These notes report only estimates from a machine-learned model of what the named methods would give, not calculations or measurements. Some random noise has been added.

Modelling interstitial N next to interstitial C (N_i–C_i) in Si with estimated HSE06, one finds that the Eb (> 0 is attractive) for neutral pair from neutral constituents is 2.6 eV.
The estimated HSE06 functional places the interstitial-to-cluster binding energy for the complex formed when a single zirconium interstitial joins a single InV defect in germanium (remark: all defects neutral) at 2.5 eV.
When O on Si's site next to interstitial Ru in zinc-blende SiGe (F-43m, an ordered alloy) is treated with estimated HSE06, the binding energy (positive if they attract) (between neutral defects) is 1.6 eV.
For the complex formed by Co at an interstitial site and a F atom occupying a Si lattice site (Co(i)–F(Si)) in zinc-blende SiGe (ordered alloy), the estimated HSE06 binding energy of the complex for neutral defects (positive means attraction) is 2.2 eV.
Density functional theory with estimated HSE06 puts the interstitial trapping energy for the defect in Si-I made by adding a single carbon interstitial to a vacancy decorated with two N on adjacent substitutional sites (remark: all defects neutral) at 2.40 eV.
We report the estimated HSE06 trap binding energy (last interstitial only, all species neutral, positive if trapped) for one copper atom in an interstitial position added to a single SbV defect in diamond cubic elemental silicon (Fd$\bar{3}$m) as 3.5 eV.
Estimated HSE06 total neutral-cluster binding energy for a monovacancy with two Zn and two Sb substituted in its first shell in diamond cubic Si (Fd-3m): 7.2 eV.
The entry for the complex formed when silver at an interstitial site joins a vacancy whose nearest neighbours include three Sn in diamond-cubic germanium (Fd-3m) records the estimated HSE06 sequential binding energy (energy with which the preformed neutral cluster holds one further neutral interstitial) as 2.6 eV.
